Estimated by a model fitted to DFT

Crystal & Functional & Remark & Work of separation [J/m²] \\
\hline
LiTl(110) (Pm-3m)/ScBO3(10-11) (R-3c) interface & ML-predicted r2SCAN+rVV10 & this method failed a lab check: work of separation & 0.83 \\